Estimates, from a fitted model

# ML-estimated C12 [GPa]; ML-estimated characteristic Debye temperature [kelvin]; ML-estimated highest phonon frequency [cm⁻¹]; ML-estimated melting temperature T_m [K]
CdCl5CsRb2 = 9.0 152 261 854
GdSi3B0.396Se0.044 = 57 403 556 1542
CdF3Li (No. 221) = 44.4 360 500 1100
B4Cd2F18Sr = 26.2 282 1062 653
Fe2.925Ca0.081Mg0.0676Mn0.0014Al1.9Si3O12 = 111 713 1012 1728
F2 (No. 194) = 3.57 156 1116 76.5
BaCsF3 = 23.2 220 265 1282
SrTe3Zr = 24.4 187 205 1472